Surrogate-model predictions

ML-HSE06 predicts that the O-Zr pair (O$_{Hf}$–Zr$_{Hf}$) in orthorhombic HfO$_{2}$ (hafnium oxide) (Pca2$_{1}$, no. 29) (remark: shallow levels aren't counted) has a (−3/−4) transition level above the valence band of 4.3 eV.